formula; symmetry; case; method; result
Sr3Zn17O20; #25; temperature: 300; ML-DFT (r2SCAN); isotropic average of the lattice thermal conductivity tensor at 300 K without isotopic disorder (phonon Boltzmann equation, r2SCAN meta-GGA) 4.4 W/m-K
PrEr3S6; #11; for T = 300 K; ML-DFT (r2SCAN); phonon thermal conductivity of the isotopically pure crystal 3.6 W/m-K
SrTiSeO6; #149; for T = 300 K; ML-DFT (r2SCAN); phonon thermal conductivity of the isotopically pure crystal 5.7 W/m-K
Al3AsO3; #8; for T = 300 K; ML-r²SCAN+rVV10; phonon thermal conductivity of the isotopically pure crystal 15.6 W/m-K
Li2Be2AsP; #129; for T = 300 K; ML-DFT (r2SCAN); phonon thermal conductivity of the isotopically pure crystal 6.8 W/m-K
Li2Ti2CuIrSi2; I-42d; temperature: 300; ML-DFT (r2SCAN); isotropic average of the lattice thermal conductivity tensor at 300 K without isotopic disorder (phonon Boltzmann equation, r2SCAN meta-GGA) 7.8 W/m-K
SrCa4O5; #119; -; ML-DFT (r2SCAN); isotropic average of the lattice thermal conductivity tensor at 300 K without isotopic disorder (phonon Boltzmann equation, r2SCAN meta-GGA) 9.9 W/m-K
CaB2S4; #66; temperature: 300; ML-r²SCAN+D4; isotropic average of the lattice thermal conductivity tensor at 300 K without isotopic disorder (phonon Boltzmann equation, r2SCAN meta-GGA) 9.4 W/m-K